formula & symmetry & method & remark & minimum lattice thermal conductivity [W/(m K)] \\
\hline
Zr$_{2}$Sb$_{5}$Au$_{3}$I$_{10}$ & P-1, #2 & ML-r2SCAN+rVV10 & - & 0.236 \\
Ti$_{8}$Ag & I4/mmm, #139 & ML-r²SCAN & probably metallic, and in good metals electrons carry most of the heat & 0.92 \\
Pd$_{9}$Hf$_{2}$Sc & P4/mmm, #123 & ML-r²SCAN & probably metallic, and in good metals electrons carry most of the heat & 0.93 \\
InRh$_{6}$Cu & P4/mmm, #123 & ML-r²SCAN & probably metallic, and in good metals electrons carry most of the heat & 1.01 \\
Fe$_{4}$CaSb & F-43m, #216 & ML-r²SCAN & probably metallic, and in good metals electrons carry most of the heat & 0.819 \\
Zn$_{3}$CuCo$_{2}$Zr$_{3}$ & P-62m, #189 & ML-r²SCAN & probably metallic, and in good metals electrons carry most of the heat & 0.95 \\
Rh$_{3}$Zn$_{2}$ & I4/mmm, #139 & ML-r²SCAN & probably metallic, and in good metals electrons carry most of the heat & 1.05 \\
Ge2TcF8 & P1 & ML-r2SCAN+U+rVV10 & - & 0.584 \\
V4SnSc2P & P-6m2 & ML-r²SCAN & probably metallic, and in good metals electrons carry most of the heat & 1.04 \\
ZnPdRhLa$_{2}$ & Imm2, #44 & ML-r²SCAN & probably metallic, and in good metals electrons carry most of the heat & 0.465 \\
WSn$_{3}$O$_{6}$ & C2/c, #15 & ML-r2SCAN+rVV10 & - & 0.550 \\
MnNi$_{2}$H$_{36}$C$_{12}$O$_{27}$ & P-1, #2 & ML-r2SCAN+U+rVV10 & - & 1.41 \\
ordered SrAl$_{0.75}$Ga$_{0.25}$ & Pmm2, #25 & ML-r²SCAN & probably metallic, and in good metals electrons carry most of the heat & 0.479 \\
Ti2ScSi2 & P4/mbm & ML-r²SCAN & probably metallic, and in good metals electrons carry most of the heat & 1.53 \\
MnCrZr & P-62m, #189 & ML-r²SCAN & probably metallic, and in good metals electrons carry most of the heat & 0.95 \\
Fe$_{4}$YP$_{12}$ & P4$_{2}$/mcm, #132 & ML-r²SCAN & probably metallic, and in good metals electrons carry most of the heat & 1.78 \\
Sn$_{2}$In$_{3}$NiCa$_{3}$ & P-62m, #189 & ML-r²SCAN & probably metallic, and in good metals electrons carry most of the heat & 0.607 \\
RuPtRh & Pnma, #62 & ML-r²SCAN & probably metallic, and in good metals electrons carry most of the heat & 1.11 \\
Ni2Ba2Au5 & P-1 & ML-r²SCAN & probably metallic, and in good metals electrons carry most of the heat & 0.410 \\
InNi$_{4}$Sr$_{2}$Sb$_{3}$ & P-4m2, #115 & ML-r²SCAN & probably metallic, and in good metals electrons carry most of the heat & 0.645 \\
RhNiCdO$_{4}$ & Imma, #74 & ML-r2SCAN+U & probably metallic, and in good metals electrons carry most of the heat & 1.13 \\
MnV12BP4 & Imm2 & ML-r²SCAN & probably metallic, and in good metals electrons carry most of the heat & 1.76 \\
SnAgAl$_{37}$Ti$_{3}$La & P4mm, #99 & ML-r²SCAN & probably metallic, and in good metals electrons carry most of the heat & 1.28 \\
InTlTiO$_{5}$ & Cmcm, #63 & ML-r²SCAN & - & 1.05 \\
SrSi$_{2}$As$_{2}$ & P4$_{2}$mc, #105 & ML-r2SCAN+rVV10 & - & 0.755 \\
SnBa$_{2}$GeO$_{6}$ & R32, #155 & ML-r²SCAN & - & 1.23 \\
AuGa$_{9}$In$_{3}$Sr$_{5}$ & P6$_{3}$/mmc, #194 & ML-r²SCAN & probably metallic, and in good metals electrons carry most of the heat & 0.531 \\
Zn$_{11}$TlMn$_{3}$ & R3, #146 & ML-r²SCAN & probably metallic, and in good metals electrons carry most of the heat & 0.780 \\
GeGa$_{4}$ & Cmmm, #65 & ML-r²SCAN & probably metallic, and in good metals electrons carry most of the heat & 0.500 \\
PrSiS3 & P21/c & ML-r²SCAN & - & 0.672 \\
TiMgO$_{3}$ & Cc, #9 & ML-r²SCAN & - & 2.00 \\
ordered In$_{0.125}$Ga$_{0.875}$Sb & Cm, #8 & ML-r²SCAN & - & 0.525 \\